Estimates, from a fitted model

Columns: ML-estimated energy gap [eV]; ML-estimated linear thermal expansivity [ppm/K]; ML-estimated mean atomic volume [Å³]; ML-estimated melting point [kelvin]; ML-estimated thermal conductivity λ [W/m·K]
Sb2C4Se2S4O9, 3.0 21.8 19.1 531 1.73
Ta$_{1.8}$Nb$_{0.2}$PdS$_6$, 0.8 12.1 19.3 1489 11.9
MnAg$_2$GeS$_4$, 2.3 6.4 22 1111 0.64
Ni$_{0.08}$Kr$_{0.92}$, 9.0 44.3 41 165 2.10
HgPBrO$_2$, 3.7 24.1 21 596 1.16
SrNdAsO, 1.7 12.8 23 2055 2.50
Cs3Zn6Ag6As7, 0.54 22.6 23 1077 1.18
CsTe2NdAs6S9, 1.5 18.0 27 846 0.60
Ga$_{1.09}$Rh$_{0.91}$S$_3$, 1.7 8.9 18.7 1270 5.01
Rb$_4$MgSi$_2$Se$_6$, 2.9 27.1 31 1046 0.59
R$\bar{3}$ EuBr$_3$, 2.4 23.7 31 875 1.17
BaLi$_{0.94}$SbTe$_{0.06}$, 1.1 18.6 32 1417 1.60
SnCdEuS$_4$, 2.2 10.8 25 1256 1.27
Ag$_2$Ta$_2$CsAsO$_9$, 3.2 8.3 14.9 1394 1.05
Fe2.41Co0.0175Al0.3325O4, 2.2 9.2 10.2 1750 7.6
Sb$_2$Te$_{1.99}$Se$_{1.01}$, 0.30 16.4 30 881 1.00
Mo$_2$Sr$_3$O$_9$, 3.5 12.2 14.1 1512 2.05
LiCuNO4, 2.8 21.8 10.4 707 2.59
Zn$_2$ErSCl$_5$, 4.4 18.9 25 850 1.11
KBr$_{0.9}$Cl$_{0.1}$, 7.1 39.6 35 965 2.58
Ga$_{0.97}$Pt$_{0.03}$P, 2.1 5.1 20 1575 33.9
YBiSbBrO4, 2.2 13.7 16.9 1339 1.54
InCuSe$_{0.2}$S$_{1.8}$, 1.4 8.9 21 1279 3.11
In$_{1.92}$Zn$_{0.08}$O$_3$, 3.6 8.7 12.9 1989 8.2